Fe4CrZnO8 (F-43m, cubic), (100) face by ML-r2SCAN+U => surface formation energy 1.32 J m-2
Al3Sc3La3LiSe14 (P1, triclinic), (01-1) face by ML-r2SCAN+rVV10 => surface formation energy 0.70 J m-2
Sr10HfGa10AsOs2 (R-3m, rhombohedral), (01-18) face by ML-r2SCAN => surface formation energy 0.68 J m-2
SnIn2Ag3 (Cmcm, orthorhombic), (130) face by ML-r2SCAN => surface formation energy 0.59 J m-2